| crystal | symmetry | method | result |
|---|---|---|---|
| IrSn2 intermetallic | Im-3m, #229 | ML-r²SCAN | plasma frequency 4.83 eV |
| La8Zn2Al intermetallic | C2/m, #12 | ML-r²SCAN | plasma frequency 2.38 eV |
| GdRh3B2 | P6/mmm | ML-r²SCAN | plasma frequency 4.61 eV |
| Ba4MgCdPd2Rh2 | Cmmm | ML-r²SCAN | plasma frequency 2.37 eV |
| GaAu2 intermetallic | R-3m, #166 | ML-r²SCAN | plasma frequency 7.60 eV |
| PtAlTi2Y4C2 | Pmmm, #47 | ML-r²SCAN | plasma frequency 2.32 eV |
| ZnVNi6 | P4/mmm | ML-r²SCAN | plasma frequency 2.61 eV |
| VFe2SnSe4 | Fm-3m | ML-r2SCAN+rVV10 | plasma frequency 1.97 eV |
| SrZnGe | R-3m | ML-r²SCAN | plasma frequency 1.52 eV |
| ZnPd5P | P4/mmm | ML-r²SCAN | plasma frequency 4.62 eV |
| Cu6CaSrS8 | F-43m | ML-r²SCAN | plasma frequency 2.44 eV |
| copper oxide CuO3 | Im-3m, #229 | ML-r2SCAN+rVV10, from the Fermi surface | mean plasma frequency 3.73 eV |